Machine-learning estimates, not calculations

compound, theory, remark, work of separation [J/m²]
Pt (111) deposited on B-terminated MoB2 (0001) (rhombohedral MoB2 type), ML-predicted r2SCAN+rVV10, "this method has passed no lab check, and failed one on pairs that react", 3.52
Zr (0001) deposited on HfN (001) (rock salt type), ML-predicted r2SCAN+rVV10, "this method has passed no lab check, and failed one on pairs that react", 3.38
pyrite-type PdAs2 (111)/cubic Ir (111) interface, ML-predicted r2SCAN+rVV10, -, 3.35
tetragonal Ti5Se4 (110)/cubic Co2MnSi (111) interface, ML-predicted r2SCAN+rVV10, -, 2.33
D88 Ti5Si3 (10-10)/cubic HfO2 (110) interface, ML-predicted r2SCAN+rVV10, this method failed a lab check: work of separation, 2.92
P6/mmm MgB2(10-11) on P-3m1 MgAl2C2(0001), ML-predicted r2SCAN+rVV10, this method failed a lab check: work of separation, 1.84
Cmce BaSiN2(010) on Pm-3m SrTiO3(110), ML-predicted r2SCAN+rVV10, -, 0.6
cubic PtAl (111)/cubic CeO2 (111) interface, ML-predicted r2SCAN+rVV10, this method failed a lab check: work of separation, 1.79